Formula, Symmetry, Method, θD (from mean phonon frequency) [K]
C15H11BrF3NO2S, P21, ML-r2SCAN+U+rVV10, 1913